Surrogate-model predictions

the MgSe2(100) [Pa-3]/LiF(100) [Fm-3m] interface was studied in surrogate r2SCAN+rVV10, where its separation work equals 0.26 J/m². the HfMo2(111) [Fd-3m]/SrPd5(11-21) [P6/mmm] interface was studied in surrogate r2SCAN+rVV10, where its separation work equals 4.59 J/m². the Er(0001) [P63/mmc]/HfO2(111) [Fm-3m] interface was studied in surrogate r2SCAN+rVV10 (remark: this method failed a lab check: work of separation), where its separation work equals 2.28 J/m². the Ni2Si(001) [Pnma]/BaNiO3(10-10) [P63/mmc] interface was studied in surrogate r2SCAN+rVV10 (remark: this method failed a lab check: work of separation), where its separation work equals 1.38 J/m². Within surrogate r2SCAN+rVV10, the CrSb(10-10) [P63/mmc]/LiI(100) [Fm-3m] interface (remark: this method failed a lab check: work of separation) is found to have a separation work of 0.21 J/m². the Rh2P(111) [Fm-3m]/NbSb2(001) [C2/m] interface was studied in surrogate r2SCAN+rVV10, where its separation work equals 3.11 J/m². the Pt2Si3(10-10) [P63/mmc]/GaAs(100) [F-43m] interface was studied in surrogate r2SCAN+rVV10 (remark: this method failed a lab check: work of separation), where its separation work equals 1.58 J/m². the Ti2AlC(0001) [P63/mmc]/Mn2Au(110) [I4/mmm] interface was studied in surrogate r2SCAN+rVV10, where its separation work equals 3.63 J/m². Within surrogate r2SCAN+rVV10, the VB(101)–Sr(001) interface (remark: this method has passed no lab check, and failed one on pairs that react) is found to have an ideal work of separation (W_sep) of 1.95 J/m². the RuO2(110) [P42/mnm]/PtSn(10-11) [P63/mmc] interface was studied in surrogate r2SCAN+rVV10, where its separation work equals 2.04 J/m². Im-3m Fe(111) on P-31m CaSb2O6(10-11) was studied in surrogate r2SCAN+rVV10 (remark: this method failed a lab check: work of separation), where its separation work equals 2.02 J/m². the TbMg(110) [Pm-3m]/Ba4Sb2O(101) [I4/mmm] interface was studied in surrogate r2SCAN+rVV10 (remark: this method failed a lab check: work of separation), where its separation work equals 0.87 J/m². the ZnF2(101) [P42/mnm]/BaF2(110) [Fm-3m] interface was studied in surrogate r2SCAN+rVV10, where its separation work equals 0.56 J/m². the La4Ti3O12(10-14) [R-3]/CaTiO3(010) [Pnma] interface was studied in surrogate r2SCAN+rVV10, where its separation work equals 1.53 J/m². Within surrogate r2SCAN+rVV10, the TaIr3(110) [Pm-3m]/Mg2Si(111) [Fm-3m] interface (remark: this method failed a lab check: work of separation) is found to have a separation work of 3.96 J/m². Within surrogate r2SCAN+rVV10, the TiC(100) [Fm-3m]/Hf5Te4(100) [I4/m] interface is found to have a separation work of 0.73 J/m². the TiAl3(001) [I4/mmm]/CuInS2(101) [I-42d] interface was studied in surrogate r2SCAN+rVV10 (remark: this method failed a lab check: work of separation), where its separation work equals 2.17 J/m². the TiO2-terminated BaTiO3(001)–La(001) interface was studied in surrogate r2SCAN+rVV10 (remark: this method failed a lab check: a work of adhesion's change between two substrates), where its ideal work of separation (W_sep) equals 2.54 J/m². Within surrogate r2SCAN+rVV10, the CaMgC2O6(10-14) [R-3]/BaSnF6(01-12) [R-3] interface is found to have a separation work of 0.84 J/m². the Mo5Si3(110) [I4/mcm]/CaNb2O4(011) [Pbcm] interface was studied in surrogate r2SCAN+rVV10 (remark: this method failed a lab check: work of separation), where its separation work equals 2.63 J/m². I4/m Ta4N5(100) on P63/mcm Zr5Al3C(0001) was studied in surrogate r2SCAN+rVV10, where its separation work equals 3.17 J/m². the BN(110) [F-43m]/Zn2SnO4(100) [Imma] [spinel (110)] interface was studied in surrogate r2SCAN+rVV10, where its separation work equals 1.86 J/m². Within surrogate r2SCAN+rVV10, the CoSi(111) [P213]/SrPd5(0001) [P6/mmm] interface is found to have a separation work of 3.78 J/m². Within surrogate r2SCAN+rVV10, the Cu(111) [Fm-3m]/ZnTiO3(10-14) [R-3] interface (remark: this method failed a lab check: work of separation) is found to have a separation work of 1.06 J/m². Within surrogate r2SCAN+rVV10, the Co2Si(001) [Pnma]/V6Si5(010) [Ibam] interface is found to have a separation work of 4.86 J/m². the NiSi(001) [Pnma]/Mo5Si3(100) [I4/mcm] interface was studied in surrogate r2SCAN+rVV10, where its separation work equals 4.33 J/m². R-3m PdCoO2(01-12) on P63/mmc V2GaC(0001) was studied in surrogate r2SCAN+rVV10, where its separation work equals 4.4 J/m². the LuPO4(110) [I41/amd]/Ta3N5(110) [Cmcm] interface was studied in surrogate r2SCAN+rVV10, where its separation work equals 0.91 J/m². Within surrogate r2SCAN+rVV10, I4/mmm MoSi2(110) on I4/m Ti4O5(101) is found to have a separation work of 3.35 J/m². P6/mmm HfB2(10-11) on Fd-3m LaRu2(110) was studied in surrogate r2SCAN+rVV10, where its separation work equals 4.3 J/m². the SrAg5(0001) [P6/mmm]/MgBe2N2(0001) [P-3m1] interface was studied in surrogate r2SCAN+rVV10 (remark: this method failed a lab check: work of separation), where its separation work equals 0.95 J/m². Within surrogate r2SCAN+rVV10, the Pt(111) [Fm-3m]/BaCu2Se2(001) [Pnma] interface (remark: this method failed a lab check: work of separation) is found to have a separation work of 2.35 J/m².